Q: What does ML-r²SCAN give for Zr3TlO (Pm-3m)?
A: The wavelength (dip in reflectance) is 664 nm.

Task: estimate the ML-r²SCAN result for Pr4Zn5Ag5Pb2 (R-3m).
Answer: wavelength (dip in reflectance) 484 nm

Q: What does ML-r²SCAN give for Sr2PtSn2 (C2/m)?
A: The wavelength (dip in reflectance) is 638 nm.

Q: What does ML-r²SCAN give for Ba2Sr4CaLaGa2 (Pm)?
A: The wavelength (dip in reflectance) is 487 nm.

Q: What does ML-r2SCAN+rVV10 give for PaSb2Te (P4/mmm)?
A: The wavelength (dip in reflectance) is 515 nm.

Q: What does ML-r²SCAN give for Ba2SrPt4Sn3 (P-4m2)?
A: The wavelength (dip in reflectance) is 461 nm.

Task: estimate the ML-r²SCAN result for Ti3Zn7Ga3Ni6Au3 (Pmmn).
Answer: wavelength (dip in reflectance) 460 nm

Q: What does ML-r²SCAN give for Ti4GaSbC2 (C2/m)?
A: The wavelength (dip in reflectance) is 437 nm.

Task: estimate the ML-r²SCAN result for V6In2OS (Fm-3m).
Answer: wavelength (dip in reflectance) 581 nm

Q: What does ML-r²SCAN give for CaAg4In6 (I-42m)?
A: The wavelength (dip in reflectance) is 541 nm.

Task: estimate the ML-r²SCAN result for NbPd4Ni (F-43m).
Answer: wavelength (dip in reflectance) 532 nm

Q: What does ML-r²SCAN give for SrPdAuAl5 (C2/m)?
A: The wavelength (dip in reflectance) is 663 nm.

Q: What does ML-r2SCAN+rVV10 give for Zr7Ga3Te15 (P63mc)?
A: The wavelength (dip in reflectance) is 509 nm.

Q: What does ML-r²SCAN give for Zr2NiZn16 (P-3)?
A: The wavelength (dip in reflectance) is 504 nm.

Task: estimate the ML-r²SCAN result for CaY3Ge3 (R3c).
Answer: wavelength (dip in reflectance) 484 nm

Task: estimate the ML-r²SCAN result for Ta2Mo6In (C2/m).
Answer: wavelength (dip in reflectance) 449 nm

Q: What does ML-r²SCAN give for LaYAgGa (F-43m)?
A: The wavelength (dip in reflectance) is 540 nm.

Q: What does ML-r²SCAN give for Sc4TaRh5 (P4/mmm)?
A: The wavelength (dip in reflectance) is 435 nm.

Q: What does ML-r²SCAN give for Fe5Co15Cu4 (P-3m1)?
A: The wavelength (dip in reflectance) is 479 nm.

Q: What does ML-r²SCAN give for SrTi2Ge2 (I4/mmm)?
A: The wavelength (dip in reflectance) is 481 nm.

Q: What does ML-r²SCAN give for Y2Sc7MnGa4Ni16 (P3m1)?
A: The wavelength (dip in reflectance) is 470 nm.

Task: estimate the ML-r2SCAN+rVV10 result for RhSnN3 (P21/m).
Answer: wavelength (dip in reflectance) 569 nm

Task: estimate the ML-r²SCAN result for WMnRuZn (F-43m).
Answer: wavelength (dip in reflectance) 494 nm

Task: estimate the ML-r²SCAN result for Y4Ag2Te5 (P2/m).
Answer: wavelength (dip in reflectance) 611 nm